Machine-learning estimates, not calculations

Q: What does ML-predicted r2SCAN+rVV10 give for La(111) on IrSi(011) (MnP structure) (remark: this method has passed no lab check, and failed one on pairs that react)?
A: The work of separation is 3.44 J/m².

Task: estimate the ML-predicted r2SCAN+rVV10 result for FePt(001) on GaAs(110) (remark: this method failed a lab check: work of separation).
Answer: work of separation 2.87 J/m²

Q: What does ML-predicted r2SCAN+rVV10 give for YSi(010) on ZrH2(101)?
A: The work of separation is 1.54 J/m².

Task: estimate the ML-predicted r2SCAN+rVV10 result for Au(100) on BaMg2P2(0001) (remark: this method failed a lab check: work of separation).
Answer: work of separation 1.5 J/m²

Q: What does ML-predicted r2SCAN+rVV10 give for Pm-3m BaNbO3(100) on P4/mmm Ba2Nb5O9(001)?
A: The work of separation is 2.87 J/m².

Task: estimate the ML-predicted r2SCAN+rVV10 result for Cs2PtC2(10-10) on CdP2(110).
Answer: work of separation 0.62 J/m²

Task: estimate the ML-predicted r2SCAN+rVV10 result for P4/mmm FePt(001) on P6/mmm YB2(10-11).
Answer: work of separation 3.39 J/m²

Task: estimate the ML-predicted r2SCAN+rVV10 result for Pt6Si5(001) on ThP(100).
Answer: work of separation 2.34 J/m²